Neural-network predictions for possibly hypothetical materials (not simulated directly):

Task: estimate the ML-r²SCAN result for Ba3B10O17Br2 (C2/c).
Answer: mean electron mass 0.7 m_e

Q: What does ML-r²SCAN+U give for TlN4O8 (Cm)?
A: The mean electron mass is 10 m_e.

Q: What does ML-r²SCAN+U give for Mg14CuAlO16 (P-1)?
A: The mean electron mass is 0.4 m_e.

Task: estimate the ML-r²SCAN result for Ti6ReO14 (P6/mmm).
Answer: mean electron mass 1.8 m_e

Task: estimate the ML-r²SCAN+rVV10 result for Sc3MoN4 (P2/c).
Answer: mean electron mass 0.6 m_e

Q: What does ML-r²SCAN+U give for Co5(ClO3)2(ClO4)(OH)4·2H2O (P2_1/m)?
A: The mean electron mass is 26 m_e.

Task: estimate the ML-r²SCAN+rVV10 result for Cu2H4O6P2Ge2 (P2_1/c).
Answer: mean electron mass 1.3 m_e

Q: What does ML-r²SCAN+U give for AlGaCo2Ag4H7F7 (C2)?
A: The mean electron mass is 0.9 m_e.

Task: estimate the ML-r²SCAN result for CsYW2O8 (C2).
Answer: mean electron mass 4 m_e

Q: What does ML-r²SCAN give for behoite (Be(OH)2)?
A: The mean electron mass is 0.5 m_e.

Task: estimate the ML-r²SCAN+rVV10 result for Nb6SBr9 (P-1).
Answer: mean electron mass 8 m_e

Q: What does ML-r²SCAN give for AcCu3F12 (R-3c)?
A: The mean electron mass is 15 m_e.

Q: What does ML-r²SCAN give for NiGa2F6 (C2/c)?
A: The mean electron mass is 1.9 m_e.

Q: What does ML-r²SCAN+rVV10 give for Nb3SI7 (P3m1)?
A: The mean electron mass is 1.7 m_e.

Task: estimate the ML-r²SCAN+rVV10 result for HgGe2I4 (R-3m).
Answer: mean electron mass 0.3 m_e

Q: What does ML-r²SCAN give for Na3OF (Pnma)?
A: The mean electron mass is 0.4 m_e.